| crystal | symmetry | system | functional | remark | result |
|---|---|---|---|---|---|
| In0.4375Ga0.5625As/In0.0625Al0.9375As interface, strained to In0.375Al0.625As (001) | - | - | ML-HSE06+SOC | this method failed a lab check | band offset CBM(In0.0625Al0.9375As) − CBM(In0.4375Ga0.5625As) 0.61 eV |
| ScCu on top of H-terminated diamond(100) | - | - | ML-r2SCAN | - | interfacial energy γ 1.47 J m-2 |
| tetragonal Nd2S4Sn | No. 128 | - | ML-r²SCAN and r²SCAN+rVV10 | - | electronic part of the relative permittivity (εel) 9.5 |
| CrP2 on GaAs(110) | - | - | ML-r2SCAN | - | interfacial energy γ 1.37 J m-2 |
| tetragonal GeNa2NpO6 | No. 84 | O interstitial | ML-r²SCAN with HSE06 band edges | further charges may be stable | (-1/0) thermodynamic transition level above the valence band edge 2.22 eV |
| technetium in platinum at 850 K | - | - | ML-r2SCAN | - | free energy of solute segregation to grain boundaries 0.02 eV |
| monoclinic Al2KNO2 | No. 12 | N_i diffusion, ion charge: 2, path: the easiest | ML-r²SCAN on a learned potential's paths | - | Em 1.25 eV |
| tetragonal ordered Mg0.5Cd0.5Se | No. 115 | Al at the Mg position | ML-HSE06 | further charges may be stable | (0/+1) thermodynamic transition level above the valence band edge 2.49 eV |
| GeSeS glass (atomic ratio Ge:Se:S = 15:47:38) | - | - | ML-r2SCAN | a learned potential made the glass | εs 6.42 |
| Na4CdO3 | Imm2 | (100) surface | ML-r2SCAN | - | E_surf 0.57 J m-2 |
| Zn2TiTe4 | Cm | - | ML-r2SCAN | - | predicted band gap Eg 0.00 eV |
| tin in gold at 450 K | - | - | ML-r2SCAN | - | free energy of solute segregation to grain boundaries -0.35 eV |
| trigonal O6PdSbY | No. 163 | (0001) face, from the bulk band edges | ML-r2SCAN | - | VBM depth below vacuum 5.87 eV |
| Mn3InGa4Cl16 | P21 | - | ML-r²SCAN+rVV10 | without LO-TO splitting | highest optical phonon frequency at Γ 377 1/cm |
| orthorhombic GeMnZn | No. 63 | Ge–Zn antisite pair, charge: 0 | ML-r2SCAN | - | energy required to interchange two atoms on nearby lattice sites 0.48 eV |
| CaGa2Si6O16 | P1 | - | ML-r2SCAN | - | low-frequency dielectric constant 5.70 |
| Te–Al–Ti–O glass (22.8 at.% Te, 10.5 at.% Al, 1.8 at.% Ti and 64.9 at.% O) | - | - | ML-r²SCAN+rVV10 | a learned potential made the glass | Young's modulus (Y) 55 GPa |
| I-42d AgGaSe2(110) on P42/mnm MnO2(101) | - | - | ML-r²SCAN+rVV10 with HSE06 band edges | - | band offset VBM(AgGaSe2) − VBM(MnO2) 1.15 eV |
| HfGeTeSe glass (atomic ratio Hf:Ge:Te:Se = 44:11:25:20) | - | - | ML-r²SCAN+rVV10 | a learned potential made the glass | Young's modulus (Y) 60 GPa |
| Ag3AsSe2O10 | Pmc21 | - | ML-r²SCAN+rVV10 | - | average lattice thermal conductivity κL at 300 K without isotope scattering (Boltzmann transport equation, r2SCAN) 0.62 W m-1 K-1 |
| trigonal O7Si2Y2 | No. 162 | Y–Si antisite pair, charge: 0 | ML-r2SCAN | - | energy required to interchange two atoms on nearby lattice sites 4.52 eV |
| cubic N4PRb2V | No. 216 | N-on-Rb antisite | ML-DD-RSH-CAM | further charges may be stable | (0/+1) thermodynamic transition level above the valence band edge 1.11 eV |
| bcc Nb(100) contact to spinel ZnAl2S4(100) | - | - | ML-r²SCAN+rVV10 with HSE06 band edges | this method failed a lab check | n-type barrier height 0.90 eV |
| cubic ordered AlSb0.25P0.75 | No. 215 | P_i diffusion, path: the easiest | ML-HSE06 on a learned potential's paths | - | Em 1.09 eV |